Rough figures, taken from calculations and perturbed at random

Formula	Symmetry	System	Method	Remark	Result
zinc-blende InP	-	complex of a carbon atom occupying a phosphorus site and oxygen on the phosphorus site	approximate HSE06	-	complex binding energy with E_F at the valence band's top 0.34 eV
rhombohedral LaAlO3	-	Si_Al-V_O complex	approximate HSE06	-	location of ε(+2/+1) above the valence band edge 3.93 eV
SnO2	P42/mnm	As(i) with charge +3, rutile	approximate r2SCAN	r2SCAN's barrier changed by -0.36 eV from the smaller supercell to the larger, so it may not be converged in the cell's size	migration enthalpy (in all three dimensions) 1.34 eV
wurtzite GaN	-	C on Ga's site next to F on N's site	approximate HSE06	-	fixed-charge binding energy for C_Ga(+1) + F_N(0) + e⁻ → C_Ga–F_N(0) 1.68 eV
HfZrO4	Pc	Ti-on-Hf substitution and Al on the Hf sublattice on neighbouring sites, an ordered alloy	approximate HSE06	Al_Hf–Ti_Hf can rearrange into a lower defect	ε(-2/-3) − E_V 5.05 eV
β-Ga2O3	-	single Ca atom replacing Ga and Li at an interstitial site side by side	approximate HSE06	-	binding energy for E_F pinned at the conduction band's bottom 0.39 eV
diamond cubic Si	Fd-3m	Se on Si's site next to interstitial Ni	approximate HSE06	-	neutral-state association energy 0.49 eV
HfSiO4	I41/amd	complex of Ti at a Hf site and a V_Hf vacancy	approximate HSE06	Ti_Hf–v_Hf(-5) may not be converged; v_Hf(-4) may not be converged	stabilization energy of the pair in Ti_Hf(-1) + v_Hf(-4) → Ti_Hf–v_Hf(-5) -1.1 eV
baddeleyite-type HfO2	-	Lu_Hf-Cu_i complex	approximate HSE06	-	pair binding energy at total charge +2 0.97 eV
zircon, ZrSiO4	-	Cl substituting O and migrating via a O vacancy with charge +3	approximate HSE06	-	activation energy for migration (in all three dimensions) 3.32 eV
germanium	-	Bi on Ge's site next to interstitial O	approximate HSE06	the host may rearrange around Bi_Ge–O_i(-1)	charge-conserving binding energy for Bi_Ge(+1) + O_i(0) + 2 e⁻ → Bi_Ge–O_i(-1) 0.24 eV
sinoite (Si2N2O)	-	F on O's site next to a vacancy of N	approximate HSE06	F_O–v_N can rearrange into a lower defect; v_N can rearrange into a lower defect	binding energy associated with F_O(-1) + v_N(-1) → F_O–v_N(-2) -0.45 eV